Formula, Theory, Free energy of segregation to grain boundaries [eV]
K solute in Ti at 750 K, ML-r2SCAN, -0.49
Au solute in Al at 800 K, ML-r2SCAN, -0.43
O solute in Cu at 500 K, ML-r2SCAN, -0.87
Sn in hcp Co at 900 K, ML-r2SCAN, -0.55
Zr solute in Al at 900 K, ML-r2SCAN, -0.42
Re in Pd at 500 K, ML-r2SCAN, -0.18
V solute in Ni at 750 K, ML-r2SCAN, -0.18
F solute in Al at 850 K, ML-r2SCAN, -0.72
Ca in Cu at 750 K, ML-r2SCAN, -1.34
Na solute in Rh at 600 K, ML-r2SCAN, -0.75
Cl in Ti at 400 K, ML-r2SCAN, -0.43
tellurium in hexagonal close-packed cobalt at 850 K, ML-r2SCAN, -0.75
Br solute in Ti at 850 K, ML-r2SCAN, -0.53
lithium in hexagonal close-packed cobalt at 750 K, ML-r2SCAN, -0.19
Mn solute in W at 800 K, ML-r2SCAN, -0.63
Pt solute in Au at 600 K, ML-r2SCAN, -0.06
O solute in Ta at 600 K, ML-r2SCAN, -1.38
Br solute in Al at 450 K, ML-r2SCAN, -1.65
Tl in Ag at 600 K, ML-r2SCAN, -0.24
Y solute in Al at 800 K, ML-r2SCAN, -0.91
Nb solute in Pd at 700 K, ML-r2SCAN, -0.08
In solute in Al at 500 K, ML-r2SCAN, -0.51
Tl solute in Pd at 500 K, ML-r2SCAN, -0.28
Ni solute in Ru at 500 K, ML-r2SCAN, -0.38